{"formula": "amorphous SiCaSrOxNy (Si:Ca:Sr = 50:37:13, O:N = 66:34)", "xc": "ML-HSE", "remark": "a learned potential made the glass", "estimated gap with tail states [eV]": 3.96}
{"formula": "Sr2BiScO6 (strontium bismuth scandium oxide)", "sg": "P21/c, #14", "case": "Mo replacing Sc (Mo(Sc))", "xc": "ML-r2SCAN with HSE06 band edges", "remark": "further charges may be stable", "transition level above valence band (0/-1) [eV]": 3.37}
{"formula": "LaIn3Ag4Ru2O13", "sg": "C2/c", "xc": "ML-r²SCAN", "formation energy [eV per atom]": -1.35}
{"formula": "TbBiS (terbium bismuth sulfide)", "sg": "I4/mmm, #139", "xc": "ML-r²SCAN", "plasma frequency [eV]": 5.32}